Machine-learning estimates for known or invented materials (not first-principles results):

Calculations on Ac$_2$O$_3$ (actinium oxide) (Ia$\bar{3}$, no. 206) with ML-HSE06 yield a static permittivity of 15.9.

With ML-r2SCAN, we obtain for Lu$_8$MoWC$_8$ (I4/mmm, no. 139) a bulk modulus of 151 GPa.